# Learned estimates of DFT results for possibly hypothetical materials (not simulated directly)

1. Cu2HgSiO4 (space group Pmn2_1), Cr_Cu: ML-DD-RSH-CAM (remark: further charges may be stable) transition level above valence band (+1/0) 1.88 eV
2. Bi2Te2O (space group R-3m), Te_Bi: ML-DFT-HSE06 (remark: further charges may be stable) transition level above valence band (+1/0) 0.79 eV
3. CdGa2SeS3 (space group P1), interstitial S: ML-DFT-HSE06 (remark: further charges may be stable) transition level above valence band (+1/0) 0.67 eV
4. Se (space group P3_121), H_i: ML-r²SCAN+rVV10 with HSE06 band edges (remark: further charges may be stable) transition level above valence band (+1/0) 0.66 eV
5. Ge (space group P6_3/mmc), Ga_Ge: ML-DFT-HSE06 (remark: further charges may be stable) transition level above valence band (+1/0) 0.01 eV
6. Ga4Sb3As (space group I-42m), Pb on Ga's site: ML-DFT-HSE06 (remark: further charges may be stable) transition level above valence band (+1/0) 0.83 eV
7. NaDyF4 (space group P4_2/m), Y_Dy: ML-DFT-HSE06 (remark: further charges may be stable; 4f levels left out) transition level above valence band (+1/0) 2.00 eV
8. MgCd2ZnTe4 (space group I-4), Co on Mg's site: ML-DD-RSH-CAM (remark: further charges may be stable) transition level above valence band (+1/0) 0.18 eV
9. Bi2O2(SO4) (space group Ccce), interstitial O: ML-DFT-HSE06 (remark: further charges may be stable) transition level above valence band (+1/0) 0.58 eV
10. ordered Mg0.5Cd0.5Te0.25Se0.75 (space group C2), Sc_Mg: ML-r²SCAN+rVV10 with HSE06 band edges (remark: further charges may be stable) transition level above valence band (+1/0) 2.24 eV
11. ScVO4 (space group P2/c), Cr on Sc's site: ML-r²SCAN with HSE06 band edges (remark: further charges may be stable) transition level above valence band (+1/0) 1.38 eV
12. Ba2Sn3O8 (space group C2/m), Ti_Ba: ML-DFT-HSE06 (remark: further charges may be stable) transition level above valence band (+1/0) 3.53 eV
13. L-Mg2NF, O_N: ML-DFT-HSE06 (remark: further charges may be stable) transition level above valence band (+1/0) 3.61 eV
14. VSbO4 (space group Pna21), V on Sb's site: ML-r²SCAN with HSE06 band edges (remark: further charges may be stable) transition level above valence band (+1/0) 1.55 eV
15. Ca3HfZr2N6 (space group C2/m), Nb_Zr: ML-r²SCAN with HSE06 band edges (remark: further charges may be stable) transition level above valence band (+1/0) 1.43 eV
16. Cs2Mg2Ga2Tc2O13 (space group I4_1/a), Vac_O: ML-r²SCAN with HSE06 band edges (remark: further charges may be stable) transition level above valence band (+1/0) 3.07 eV